Surrogate-model predictions

Within ML-predicted HSE06, interstitial F next to interstitial vanadium (V, which isn't a vacancy) in diamond cubic Si [Fd-3m] is found to have a binding energy (positive if they attract) (Fermi level at mid-gap) of 0.94 eV. Mn migration by the interstitial mechanism in HfO2 [Pca21] (polar orthorhombic, charge +1) was studied in ML-estimated HSE06, where its migration barrier equals 2.41 eV. Within ML-HSE06, Se substituting for As neighboring the H interstitial in CuAu-I ordered InGaAs2 (an ordered alloy) is found to have a binding energy (positive if they attract) (between neutral defects) of -0.05 eV. Al substituting for Si neighboring Bi substituting for Si in 4H-silicon carbide was studied in ML-estimated HSE06 (remark: shallow levels aren't counted), where its transition level above valence band (0/-2) equals 2.81 eV. Within ML-HSE06, Ge substituting for In neighboring Li substituting for In in bixbyite indium oxide [Ia-3, cubic] (remark: shallow levels aren't counted) is found to have a transition level above valence band (0/-1) of 0.99 eV. B migration by the vacancy mechanism in GaSb [F-43m] (zinc-blende, on Ga's site, paired with a vacancy of Ga, charge -2) was studied in ML-r2SCAN, where its migration barrier equals 2.03 eV. Within ML-predicted r2SCAN, diffusion of Zn-site Ge via Zn vacancies in zinc-blende ZnTe (neutral) is found to have a migration barrier of 1.69 eV. Within ML-predicted HSE06, Be on B's site next to O on As's site in cubic BAs [F-43m] is found to have a binding energy (positive if they attract) (between neutral defects) of 2.44 eV. Si substituting for La neighboring the H interstitial in hexagonal lanthanum oxide [P-3m1, trigonal] was studied in surrogate HSE06, where its binding energy (positive if they attract) (Si_La(-1) + H_i(-1) → Si_La–H_i(-2)) equals 0.56 eV. Within ML-predicted r2SCAN, diffusion of O-site Cl via O vacancies in bixbyite scandium oxide (+3 charge state) is found to have a migration barrier of 1.84 eV. Within ML-HSE06, Be substituting for Ge neighboring Si substituting for Ge in hexagonal germanium dioxide is found to have a binding energy (positive if they attract) (Be_Ge(-2) + Si_Ge(0) → Be_Ge–Si_Ge(-2)) of -0.02 eV. Sr substituting for Zr neighboring the Li interstitial in zircon-type ZrSiO4 was studied in ML-predicted HSE06 (remark: shallow levels aren't counted), where its transition level above valence band (+1/-1) equals 0.77 eV. A substitutional Zn impurity neighboring the Cu interstitial in cubic diamond (carbon) was studied in estimated HSE06 (remark: shallow levels aren't counted), where its transition level above valence band (+1/0) equals 0.9 eV. Within estimated HSE06, Ca substituting for Ga neighboring Sc substituting for Ga in wurtzite gallium nitride (remark: shallow levels aren't counted) is found to have a transition level below conduction band (0/-1) of 2.68 eV. Within ML-estimated HSE06, Nb substituting for Al neighboring Si substituting for Al in 2H-aluminum nitride (remark: shallow levels aren't counted) is found to have a transition level above valence band (+2/+1) of 3.27 eV. Cl on O's site next to interstitial C in monoclinic ZrO2 [P21/c] was studied in ML-predicted HSE06, where its binding energy (positive if they attract) (Fermi level at the host's own trapped hole's level) equals -1.08 eV.